At the ML model of a learned potential level, Si34As11Sb12Te43 glass shows a mass density (ρ) of 4.56 g cm⁻³.
According to an ML model of a learned potential, 22.7Al2O3-41.7SrO-35.6SiO2 glass (mol%) has a mass density (ρ) of 3.31 g cm⁻³.
At the ML model of a learned potential level, As28Ge16Se42Te14 glass shows a mass density (ρ) of 4.43 g cm⁻³.
According to an ML model of a learned potential, amorphous As48Y28Ti24 oxide has a mass density (ρ) of 4.29 g cm⁻³.
At the ML model of a learned potential level, 31.2Y2O3-61.1SiO2-7.6Al2O3 glass (mol%) shows a mass density (ρ) of 3.76 g cm⁻³.
According to an ML model of a learned potential, Te0.49Ta0.27La0.24O1.567N0.299 glass has a mass density (ρ) of 5.83 g cm⁻³.
According to an ML model of a learned potential, amorphous Al44Se41Mg15 oxide has a mass density (ρ) of 3.28 g cm⁻³.
According to an ML model of a learned potential, As46Ge4Te47S3 glass has a mass density (ρ) of 5.18 g cm⁻³.